Predictions of a model fitted to DFT for materials that may not exist.

RhScCd3O6 [R-3c] by ML-r2SCAN meta-GGA → ionic permittivity 9.8
Pt3TiO8 [P-1] by ML-r2SCAN meta-GGA → ionic permittivity 9.1
IrMnCsH6 [P2_13] by ML-r2SCAN meta-GGA → ionic permittivity 4.7
Cu4AgO4Cl [P4/n] by ML-r2SCAN and r2SCAN+rVV10 → ionic permittivity 3.40
Bi4VI2 [C2/m] by ML-r2SCAN and r2SCAN+rVV10 → ionic permittivity 4.7
Mo2Cu4Co5Ba5O24 [C2/m] by ML-r2SCAN meta-GGA → ionic permittivity 13.1
AuLuS2 [P2_1/c] by ML-r2SCAN and PBEsol+U → ionic permittivity 8.4
InGeTe3 [P-31m] by ML-r2SCAN and r2SCAN+rVV10 → ionic permittivity 5.8
Y2PtO4 [P-1] by ML-r2SCAN meta-GGA → ionic permittivity 9.7
FeNaGeO4 [I-4] by ML-r2SCAN meta-GGA → ionic permittivity 3.63
MgZnSi4O11 [Pna2_1] by ML-r2SCAN+U and HSE06 → ionic permittivity 2.09
URh2Na2S6 [C2/m] by ML-r2SCAN and r2SCAN+rVV10 → ionic permittivity 4.57
Ca6PtO8 [Fm-3m] by ML-r2SCAN meta-GGA → ionic permittivity 6.7
CuCaSF [P4/nmm] by ML-r2SCAN meta-GGA → ionic permittivity 8.8
Ag2Mg4SrTe4S2 [P-1] by ML-r2SCAN meta-GGA → ionic permittivity 6.1
V5CdNa4O15Cl [P4] by ML-r2SCAN meta-GGA → ionic permittivity 7.3
Zr2ZnBaN4 [Cmcm] by ML-r2SCAN+rVV10 and PBEsol+U → ionic permittivity 88
Nb2NiRa3O9 [P-3m1] by ML-r2SCAN meta-GGA → ionic permittivity 30.2
Li2C(OH)6 [P-3] by ML-r2SCAN and r2SCAN+rVV10 → ionic permittivity 2.98
PdPS [Pbcn] by ML-r2SCAN and r2SCAN+rVV10 → ionic permittivity 1.41
wurtzite-derived WZn3N4 by ML-r2SCAN meta-GGA → ionic permittivity 5.6
U3SrRb4O12 [Im-3m] by ML-r2SCAN meta-GGA → ionic permittivity 11.6
KCr3Ir2S8 [C2/m] by ML-r2SCAN and r2SCAN+rVV10 → ionic permittivity 3.80
LaSr4AsSe4 [P4_2/m] by ML-r2SCAN+rVV10 and HSE06 → ionic permittivity 8.5